Estimated by a model fitted to DFT

estimated r²SCAN+rVV10 run on CoGe(001) [C2/m]/Pd3Sn(110) [Pm-3m] interface finished: work of separation W_sep = 3.5 J/m²
estimated r²SCAN+rVV10 run on PbSe(100) [Fm-3m]/ScPtSb(110) [F-43m] interface finished: work of separation W_sep = 1.1 J/m²
estimated r²SCAN+rVV10 run on interface between Ca(111) and baddeleyite-structured HfO2(111) (remark: this method failed a lab check: a work of adhesion's change between two substrates) finished: work of separation W_sep = 1.3 J/m²
estimated r²SCAN+rVV10 run on MnF2(110) [P4_2/mnm]/Ag3PS4(100) [Pmn2_1] interface finished: work of separation W_sep = 0.5 J/m²
estimated r²SCAN+rVV10 run on La(001) on Sr-ended SrHfO3(010) (orthorhombic perovskite structure) (remark: this method failed a lab check: a work of adhesion's change between two substrates) finished: work of separation W_sep = 1.2 J/m²
estimated r²SCAN+rVV10 run on Nb2AlC(0001) [P6_3/mmc]/Zr5Ge3(0001) [P6_3/mcm] interface finished: work of separation W_sep = 4.2 J/m²
estimated r²SCAN+rVV10 run on Fe(100) [Im-3m]/Ag2F(01-11) [P-3m1] interface finished: work of separation W_sep = 2.3 J/m²
estimated r²SCAN+rVV10 run on Rh2S3(100) [Pbcn]/CdSe(100) [F-43m] interface finished: work of separation W_sep = 1 J/m²
estimated r²SCAN+rVV10 run on Zn(0001) [P6_3/mmc]/AlF3(0001) [R-3c] interface (remark: this method failed a lab check: work of separation) finished: work of separation W_sep = 0.2 J/m²
estimated r²SCAN+rVV10 run on LaPt2(100) [Fd-3m]/Rh(110) [Fm-3m] interface finished: work of separation W_sep = 3.8 J/m²
estimated r²SCAN+rVV10 run on Pnma ZrPtGe(001) on Fm-3m Co2FeSi(110) finished: work of separation W_sep = 3.7 J/m²
estimated r²SCAN+rVV10 run on Rh(111) [Fm-3m]/TaRu(111) [P4/mmm] interface finished: work of separation W_sep = 5.1 J/m²
estimated r²SCAN+rVV10 run on NbPd3(101) [I4/mmm]/CaI2(0001) [P-3m1] interface (remark: this method failed a lab check: work of separation) finished: work of separation W_sep = 0.6 J/m²
estimated r²SCAN+rVV10 run on ZnGeO3(0001) [R-3]/Li3P(0001) [P6_3/mmc] interface finished: work of separation W_sep = 1.7 J/m²
estimated r²SCAN+rVV10 run on HfSiO4(101) [I4_1/amd]/TiO2(101) [I4_1/amd] interface finished: work of separation W_sep = 1.3 J/m²
estimated r²SCAN+rVV10 run on PtGe(001) [Pnma]/Co3O4(100) [Fd-3m] interface (remark: this method failed a lab check: work of separation) finished: work of separation W_sep = 2.5 J/m²